{"formula": "Th3As5S", "sg": "Pmmn", "xc": "ML-r²SCAN", "resistivity ρ at 300 K [micro-ohm cm]": 30.6}
{"formula": "EuIr2", "sg": "Fd-3m", "xc": "ML-GGA-PBEsol", "resistivity ρ at 300 K [micro-ohm cm]": 67}
{"formula": "Fe13Zn3", "sg": "Amm2", "xc": "ML-r²SCAN", "resistivity ρ at 300 K [micro-ohm cm]": 17.9}
{"formula": "TiZn2 intermetallic", "sg": "No. 74", "xc": "ML-GGA-PBEsol", "resistivity ρ at 300 K [micro-ohm cm]": 35.3}